Predictions of a model fitted to DFT for possibly hypothetical materials

Calculations on the neutral Vac(V) defect in monoclinic O9TlV3 (P2_1/m, monoclinic) (V-rich) with ML-r²SCAN yield a ΔEf of 10.91 eV.

Calculations on the neutral V(Br) defect in rhombohedral AsBa4BrTe2 (R-3m, rhombohedral) (Br-rich) with ML-r2SCAN+rVV10 yield a ΔEf of 4.38 eV.

Calculations on the neutral V(N) defect in rhombohedral AsNThZn (R-3m, rhombohedral) (N-rich) with ML-r²SCAN yield a ΔEf of 3.89 eV.

Calculations on the neutral V(Sc) defect in monoclinic CrK3Sc2Se6 (C2/m, monoclinic) (Sc-rich) with ML-r2SCAN+rVV10 yield a ΔEf of 7.96 eV.

Calculations on a neutral Zn vacancy in Zn9As2Se6 (Imm2) (Zn-rich) with ML-r2SCAN+rVV10 yield a ΔEf of 1.29 eV.

Calculations on the neutral V(Ba) defect in orthorhombic BaLu2S4 (Cmcm, orthorhombic) (Ba-rich) with ML-r²SCAN yield a ΔEf of 7.22 eV.

With ML-r2SCAN+rVV10, we obtain for a neutral Sb vacancy in Ru2InSb (Fm-3m) (Sb-rich) a ΔEf of 1.63 eV.

Calculations on the neutral V(O) defect in trigonal Cu2Ga6O18P3Pd4 (P3, trigonal) (O-rich) with ML-r2SCAN+U yield a ΔEf of 3.39 eV.

Calculations on the neutral V(B) defect in orthorhombic BN2Ta3 (Immm, orthorhombic) (B-rich) with ML-r²SCAN yield a ΔEf of 1.05 eV.

Calculations on a neutral Se vacancy in Y6PtSe5 (C2/m) (Se-rich) with ML-r²SCAN yield a ΔEf of 4.80 eV.

With ML-r²SCAN, we obtain for the neutral V(Cu) defect in monoclinic CdCu2S2Se2Si (C2, monoclinic) (Cu-rich) a ΔEf of 0.37 eV.

With ML-r²SCAN, we obtain for the neutral V(Mn) defect in tetragonal FeMn2Ni3 (P4/mmm, tetragonal) (Mn-rich) a ΔEf of 2.09 eV.

With ML-r²SCAN, we obtain for a neutral Sr vacancy in Sr2Pd6ZnAs (C2/m) (Sr-rich) a ΔEf of 3.83 eV.

Calculations on the neutral V(Cr) defect in orthorhombic Cr3O16P4 (Cccm, orthorhombic) (Cr-rich) with ML-r2SCAN+U yield a ΔEf of 10.36 eV.

With ML-r²SCAN, we obtain for the neutral V(C) defect in monoclinic C6ScZr5 (C2/m, monoclinic) (C-rich) a ΔEf of 0.18 eV.

Calculations on the neutral V(Mn) defect in triclinic Mn7O13 (P-1, triclinic) (Mn-rich) with ML-r2SCAN+U yield a ΔEf of 6.87 eV.

With ML-r²SCAN, we obtain for the neutral V(La) defect in orthorhombic BiCoInLa4 (Cmcm, orthorhombic) (La-rich) a ΔEf of 1.59 eV.

Calculations on the neutral V(Mo) defect in tetragonal Mo2Rh9Zn (P4/mmm, tetragonal) (Mo-rich) with ML-r²SCAN yield a ΔEf of 2.53 eV.

With ML-r2SCANh, we obtain for the neutral V(S) defect in monoclinic Be14Cd2Hg7S24Zn4 (P2_1/m, monoclinic) (S-rich) a ΔEf of 2.03 eV.

Calculations on the neutral V(Ag) defect in monoclinic AgAuS2 (C2/m, monoclinic) (Ag-rich) with ML-r²SCAN yield a ΔEf of 0.72 eV.

Calculations on the neutral V(O) defect in monoclinic AlGaLa2O6 (P2_1/c, monoclinic) (O-rich) with ML-r²SCAN yield a ΔEf of 6.01 eV.

With ML-r2SCAN+rVV10, we obtain for the neutral V(Zn) defect in orthorhombic BeMg2Se6Zn3 (Pmn2_1, orthorhombic) (Zn-rich) a ΔEf of 4.01 eV.

Calculations on the neutral V(O) defect in monoclinic BaO3PbPd (C2/m, monoclinic) (O-rich) with ML-r²SCAN yield a ΔEf of 2.51 eV.

Calculations on the neutral Vac(F) defect in rhombohedral Cs6F12V (R-3, rhombohedral) (F-rich) with ML-r²SCAN yield a ΔEf of 0.75 eV.

With ML-r²SCAN, we obtain for the neutral V(Sb) defect in cubic CrFeMnSb (F-43m, cubic) (Sb-rich) a ΔEf of 1.84 eV.

Calculations on a neutral N vacancy in KHfTiN3 (Cmcm) (N-rich) with ML-r²SCAN yield a ΔEf of 3.42 eV.

With ML-r²SCAN, we obtain for a neutral C vacancy in Hf3Pa3C2N4 (P-1) (C-rich) a ΔEf of 2.53 eV.

Calculations on the neutral V(N) defect in rhombohedral HfN4NaTi2 (R-3m, rhombohedral) (N-rich) with ML-r²SCAN yield a ΔEf of 3.40 eV.

With ML-r²SCAN, we obtain for a neutral Sn vacancy in SnReSi (P-62m) (Sn-rich) a ΔEf of 1.72 eV.

With ML-r²SCAN, we obtain for the neutral V(Pt) defect in tetragonal NiPtZn2 (P4/mmm, tetragonal) (Pt-rich) a ΔEf of 1.75 eV.

Calculations on the neutral V(Zn) defect in hexagonal Sn3ZnZr5 (P6_3/mcm, hexagonal) (Zn-rich) with ML-r²SCAN yield a ΔEf of 1.26 eV.

With ML-r²SCAN, we obtain for the neutral V(Tl) defect in rhombohedral AsS3Tl3 (R3m, rhombohedral) (Tl-rich) a ΔEf of 1.45 eV.